According to ML-r2SCAN meta-GGA, Pd alloyed with Co (T = 500 K) has a GB segregation free energy of -0.2 eV.

According to ML-r2SCAN meta-GGA, AgIrMo2O8 [P2/c] has a predicted electronic band gap of 1.0 eV.

At the ML-r2SCAN+rVV10 level, 1L SnSe2 contacted by Ca2N shows an unrelaxed W_sep of 2.7 J m-2.

According to ML-r2SCAN meta-GGA, the (10-10) Ge2La3Mg3O14Sb surface [P321] (from the bulk band edges) has an ionization energy of 6.9 eV.

At the ML-r2SCAN+rVV10 with HSE06 band edges level, La on Sr's site in Ca3Sr3Sb2N2 [P63/mmc] (remark: further charges may be stable) shows a (0/-) level relative to the valence band maximum of 1.7 eV.

According to ML-r2SCAN+U, NaO8Se2V [C2/m] has an electron effective mass m* of 10 m_0.

At the ML-r2SCAN meta-GGA level, crystalline MoTaN2 on amorphous HfSiO4 (remark: a learned potential made the glass; this method failed a lab check) shows a WF_eff of 4.9 eV.

According to ML-r2SCAN meta-GGA, the (100) ordered In2Se1.2S1.8 surface [Pna21] has a γ_surf of 0.4 J m-2.

At the ML-r2SCAN+rVV10 with HSE06 band edges level, 1L phosphorene contacted by Ni(100) (remark: this method failed a lab check) shows a Schottky barrier Φn of 0.5 eV.

At the ML-HSE06 hybrid DFT level, substitutional Cr on the Zr site in N4Zr3 [I-43d] (remark: further charges may be stable) shows a (+/0) level relative to the valence band maximum of 0.0 eV.

At the ML-r2SCAN with HSE06 band edges level, 6H-SiC(000-1) contacted by MoIr3 (remark: this method failed a lab check) shows a Schottky barrier Φn of 0.9 eV.

At the ML-r2SCAN with HSE06's shift level, amorphous MgO (remark: a learned potential made the glass; this method failed a lab check) shows a predicted band gap energy by the Tauc method of 4.2 eV.